Surrogate-model predictions for real and hypothetical materials (not simulated directly).

glassy La0.75Si0.25O1.63 | ML-r²SCAN (remark: a learned potential made the glass) | formation energy per atom (ΔE_f) -3.47 eV per atom
glassy Ga0.06Ge0.16Se0.4S0.38 | ML-r2SCAN+D3 (remark: a learned potential made the glass) | formation energy per atom (ΔE_f) -0.16 eV per atom
glassy Si0.12Sb0.33Te0.41Se0.14 | ML-r2SCAN+D3 (remark: a learned potential made the glass) | formation energy per atom (ΔE_f) -0.04 eV per atom
glassy silicon titanium oxynitride (Ti/(Si+Ti) = 0.04, N/(N+O) = 0.16) | ML-r²SCAN (remark: a learned potential made the glass) | formation energy per atom (ΔE_f) -2.56 eV per atom
amorphous As14Sb13S73 | ML-r2SCAN+D3 (remark: a learned potential made the glass) | formation energy per atom (ΔE_f) -0.04 eV per atom
glassy Si0.53Al0.32Sc0.15O1.77 | ML-r²SCAN (remark: a learned potential made the glass) | formation energy per atom (ΔE_f) -3.07 eV per atom
amorphous Si70Al23Y7 oxide | ML-r²SCAN (remark: a learned potential made the glass) | formation energy per atom (ΔE_f) -3.01 eV per atom
glassy Si0.48La0.29Ti0.15Sr0.08O1.77 | ML-r²SCAN (remark: a learned potential made the glass) | formation energy per atom (ΔE_f) -3.26 eV per atom
glassy Ge0.1Si0.36Se0.54 | ML-r2SCAN+D3 (remark: a learned potential made the glass) | formation energy per atom (ΔE_f) -0.26 eV per atom
glassy silicon strontium oxynitride (Sr/(Si+Sr) = 0.22, N/(N+O) = 0.32) | ML-r²SCAN (remark: a learned potential made the glass) | formation energy per atom (ΔE_f) -2.36 eV per atom
amorphous La43Si39Y9Ti9 oxide | ML-r²SCAN (remark: a learned potential made the glass) | formation energy per atom (ΔE_f) -3.42 eV per atom
a-SiAlTiOx (Si:Al:Ti = 78:18:4) | ML-r²SCAN (remark: a learned potential made the glass) | formation energy per atom (ΔE_f) -2.94 eV per atom
glassy As0.17S0.83 | ML-r2SCAN+D3 (remark: a learned potential made the glass) | formation energy per atom (ΔE_f) 0.02 eV per atom
glassy silicon yttrium scandium oxynitride (Y/(Si+Y+Sc) = 0.36, Sc/(Si+Y+Sc) = 0.2, N/(N+O) = 0.18) | ML-r²SCAN (remark: a learned potential made the glass) | formation energy per atom (ΔE_f) -3.04 eV per atom
glassy Ge0.2Si0.1Te0.56Se0.14 | ML-r2SCAN+D3 (remark: a learned potential made the glass) | formation energy per atom (ΔE_f) -0.02 eV per atom
amorphous Si22As24Se54 | ML-r2SCAN+D3 (remark: a learned potential made the glass) | formation energy per atom (ΔE_f) -0.23 eV per atom
amorphous Mg43Y26Si23Ti8 oxynitride with 31% N | ML-r²SCAN (remark: a learned potential made the glass) | formation energy per atom (ΔE_f) -2.55 eV per atom
glassy As0.33Sb0.06Te0.49Se0.12 | ML-r2SCAN+D3 (remark: a learned potential made the glass) | formation energy per atom (ΔE_f) 0.08 eV per atom
amorphous Si84Mg12Ti4 oxide | ML-r²SCAN (remark: a learned potential made the glass) | formation energy per atom (ΔE_f) -2.91 eV per atom
a-Al0.41La0.31Ta0.28Ox | ML-r²SCAN (remark: a learned potential made the glass) | formation energy per atom (ΔE_f) -3.30 eV per atom
glassy Ge0.24As0.25Se0.28S0.23 | ML-r2SCAN+D3 (remark: a learned potential made the glass) | formation energy per atom (ΔE_f) -0.11 eV per atom
amorphous Y50Te27Sc18Al5 oxide | ML-r²SCAN (remark: a learned potential made the glass) | formation energy per atom (ΔE_f) -2.95 eV per atom
glassy silicon magnesium oxynitride (Mg/(Si+Mg) = 0.37, N/(N+O) = 0.29) | ML-r²SCAN (remark: a learned potential made the glass) | formation energy per atom (ΔE_f) -2.33 eV per atom
amorphous Al54Si46 oxynitride with 34% N | ML-r²SCAN (remark: a learned potential made the glass) | formation energy per atom (ΔE_f) -2.31 eV per atom